Neural-network predictions for materials that may not exist.

When the Ga0.1875In0.8125P–Al0.3125In0.6875P heterointerface, pseudomorphic on GaAs(001) is calculated with ML-HSE06 + spin-orbit coupling (remark: this method failed a lab check), the VBO (In0.8125Ga0.1875P relative to In0.6875Al0.3125P) is 0.19 eV.

When I4/mmm Sr2TiO4(001) on P3221 SiO2(01-11) is calculated with ML-r2SCAN+rVV10 with HSE06 band edges, the VBO (Sr2TiO4 relative to SiO2) is 1.51 eV.

When non-crystalline AlSiSrOx (Al:Si:Sr = 69:26:5) is calculated with an ML model of a learned potential, the mass density is 2.81 g/cm³.

When Ia-3 In2O3(100) on P63mc CdS(11-20) is calculated with ML-r2SCAN+rVV10 with HSE06 band edges, the VBO (In2O3 relative to CdS) is -1.09 eV.